Estimates for ideal, clean interfaces

crystal & method & remark & result \\
\hline
Pm-3m Fe4N(100) on P-31c Ti6O(0001) & ML-estimated r²SCAN+rVV10 & - & interface separation energy 4.73 J/m2 \\
P-3m1 SrMg2N2(0001) on P-1 In4Sn3O12(01-1) & ML-estimated r²SCAN+rVV10 & - & interface separation energy 2.1 J/m2 \\
orthorhombic Ti₉Se₂(100)/t-ZrO₂(100) interface & ML-estimated r²SCAN+rVV10 & this method failed a lab check: work of separation & interface separation energy 2.49 J/m2 \\
cubic CaTe(100)/orthorhombic RuAs₂(101) interface & ML-estimated r²SCAN+rVV10 & - & interface separation energy 0.83 J/m2 \\
Nb₂C(0001) with a Ru(0001) overlayer & ML-estimated r²SCAN+rVV10 & this method has passed no lab check, and failed one on pairs that react & work of interfacial separation per unit area 5.84 J/m2 \\
P42/nmc ZrO2(101) on Fm-3m BaF2(111) & ML-estimated r²SCAN+rVV10 & - & interface separation energy 1.12 J/m2 \\
cubic LiZn(111)/pyrite-type PdAs₂(111) interface & ML-estimated r²SCAN+rVV10 & - & interface separation energy 2.26 J/m2 \\
Cmcm NbB(111) on Pnma Cr3C2(001) & ML-estimated r²SCAN+rVV10 & - & interface separation energy 4.85 J/m2 \\
cubic BaF₂(111)/cubic ZnAl₂O₄(111) interface & ML-estimated r²SCAN+rVV10 & - & interface separation energy 1.57 J/m2 \\
MoO₃(100) with a Cr(110) overlayer & ML-estimated r²SCAN+rVV10 & this method failed a lab check: a work of adhesion's change between two substrates & work of interfacial separation per unit area 2.35 J/m2 \\
cubic PtAl(110)/orthorhombic AlTaO₄(010) interface & ML-estimated r²SCAN+rVV10 & this method failed a lab check: work of separation & interface separation energy 1.87 J/m2 \\
tetragonal Zr₂Ni(101)/tetragonal SrGa₄(103) interface & ML-estimated r²SCAN+rVV10 & - & interface separation energy 2.67 J/m2 \\
hexagonal Nb₄AlC₃(0001)/hexagonal YCuO₂(112̄0) interface & ML-estimated r²SCAN+rVV10 & this method failed a lab check: work of separation & interface separation energy 1.82 J/m2 \\
Y(0001) on Al2O3(01−12) (corundum structure) & ML-estimated r²SCAN+rVV10 & this method failed a lab check: a work of adhesion's change between two substrates & work of interfacial separation per unit area 1.82 J/m2 \\
cubic FeRh(110)/hexagonal Sc₅Ge₃(101̄0) interface & ML-estimated r²SCAN+rVV10 & - & interface separation energy 3.2 J/m2 \\
Pm-3m HoTl(100) on Fm-3m AgCl(100) & ML-estimated r²SCAN+rVV10 & this method failed a lab check: work of separation & interface separation energy 2.14 J/m2 \\
cubic YP(100)/hexagonal AuSn(101̄0) interface & ML-estimated r²SCAN+rVV10 & - & interface separation energy 0.93 J/m2 \\
Fm-3m Rh2P(100) on Fd-3m La2Sn2O7(100) & ML-estimated r²SCAN+rVV10 & this method failed a lab check: work of separation & interface separation energy 1.22 J/m2 \\
orthorhombic GeSe(100)/orthorhombic Sr₃As₄(010) interface & ML-estimated r²SCAN+rVV10 & - & interface separation energy 0.51 J/m2 \\
orthorhombic FeAl₆(001)/tetragonal CrO₂(110) interface & ML-estimated r²SCAN+rVV10 & - & interface separation energy 3 J/m2 \\
cubic YP(100)/cubic PdCu₃(100) interface & ML-estimated r²SCAN+rVV10 & - & interface separation energy 2.22 J/m2 \\
hexagonal Ta₃AlC₂(0001)/rhombohedral TlSbTe₂(0001) interface & ML-estimated r²SCAN+rVV10 & this method failed a lab check: work of separation & interface separation energy 1.25 J/m2 \\
Imm2 SrSi6N8(100) on P42/mnm MgTa2O6(100) & ML-estimated r²SCAN+rVV10 & - & interface separation energy 2.52 J/m2 \\
L12 VRh₃(100)/tetragonal Sn(100) interface & ML-estimated r²SCAN+rVV10 & - & interface separation energy 3.44 J/m2 \\